crystal & symmetry & system & functional & ionization energy [eV] \\
\hline
Sr$_{3}$Al$_{3}$N$_{5}$ & P$\bar{1}$ & (100)-oriented surface, from the bulk band edges & ML-HSE06 & 2.89 \\
Li$_{2}$AgCl$_{3}$ & Pnma & (101)-oriented surface, from the bulk band edges & ML-HSE06 & 7.23 \\
LiBiCu$_{2}$F$_{8}$ & I422 & (112)-oriented surface, from the bulk band edges & ML-r2SCAN & 7.81 \\
Tl$_{3}$VSe$_{4}$ & I$\bar{4}$3m & (100)-oriented surface, from the bulk band edges & ML-HSE06 & 6.41 \\
Cd$_{5}$TeSe$_{4}$ & I$\bar{4}$m2 & (001)-oriented surface, from the bulk band edges & ML-r2SCAN & 5.51 \\
BaO (barium oxide) & Fm$\bar{3}$m & (100)-oriented surface, from the bulk band edges & ML-HSE06 & 3.74 \\
Cs$_{2}$SnSe$_{3}$ & P$\bar{1}$ & (001)-oriented surface, from the bulk band edges & ML-r²SCAN+rVV10 & 4.74 \\
SrPb(SeO$_{4}$)$_{2}$ & I$\bar{4}$ & (100)-oriented surface, from the bulk band edges & ML-r2SCAN & 7.80 \\
YZnNO & R$\bar{3}$m & (0001)-oriented surface, from the bulk band edges & ML-HSE06 & 4.84 \\
Sr5Hf4AlCuS15 & F222 & (100) surface, from the bulk band edges & ML-HSE06 & 5.57 \\
SnNbF$_{6}$ & Immm & (121)-oriented surface, from the bulk band edges & ML-r²SCAN+rVV10 & 5.11 \\
Lu6Si4O17 & P2/c & (10-1) surface, from the bulk band edges & ML-r2SCAN & 7.20 \\